formula  symmetry  case  method  remark  result
ordered Mg0.4Cd0.6Te0.2S0.8  I-4m2  S vacancy (V_S), growth conditions giving the lowest defect formation energy  ML-r2SCAN+rVV10 with HSE06 band edges  further charges may be stable  defect formation energy at mid-gap 1.7 eV
ordered Mg0.5Zn0.5O  R-3m  Li substituting for Zn (Li_Zn), growth conditions giving the lowest defect formation energy  ML-r2SCAN with HSE06 band edges  further charges may be stable  defect formation energy at mid-gap -0.5 eV
AlF3  R-3c  Cl substituting for F (Cl_F), growth conditions giving the lowest defect formation energy  ML-r2SCAN with HSE06 band edges  further charges may be stable  defect formation energy at mid-gap 1.3 eV
BaCuAs  P213  As antisite on the Cu site (As_Cu), growth conditions giving the lowest defect formation energy  ML-r2SCAN with HSE06 band edges  further charges may be stable  defect formation energy at mid-gap 1.4 eV
AgBi3Se5  C2/m  Bi vacancy (V_Bi), growth conditions giving the lowest defect formation energy  ML-r2SCAN+rVV10 with HSE06 band edges  further charges may be stable  defect formation energy at mid-gap 0.5 eV
TbErAg2Se4  Cmm2  Mg on Er's site, in the growth that favours it most  ML-r2SCAN with HSE06 band edges  further charges may be stable  defect formation energy at mid-gap -0.2 eV
Rb2TiO3  Cmcm  H interstitial (H_i), growth conditions giving the lowest defect formation energy  ML-r2SCAN with HSE06 band edges  further charges may be stable  defect formation energy at mid-gap 0.9 eV
GeSeS  P21/c  Ni on Ge's site, in the growth that favours it most  ML-r2SCAN+rVV10 with HSE06 band edges  further charges may be stable  defect formation energy at mid-gap 1.8 eV
ordered Mg0.5Zn0.5S  Pmc21  Ce substituting for Mg (Ce_Mg), growth conditions giving the lowest defect formation energy  ML-r2SCAN with HSE06 band edges  further charges may be stable  defect formation energy at mid-gap 1.0 eV
ZrO2  P42/nmc  Al substituting for Zr (Al_Zr), growth conditions giving the lowest defect formation energy  ML-r2SCAN with HSE06 band edges  further charges may be stable  defect formation energy at mid-gap 0.7 eV
SiSeS  I41/a  H interstitial (H_i)  an ML model of the study of a defect (r2SCAN, against HSE06's band edges)  further charges may be stable  defect formation energy for a midgap Fermi level, minimized over the allowed atomic chemical potentials 1.9 eV
BeZnSi2As4  I-42m  Sr substituting for As (Sr_As), growth conditions giving the lowest defect formation energy  ML-r2SCAN with HSE06 band edges  further charges may be stable  defect formation energy at mid-gap 4.0 eV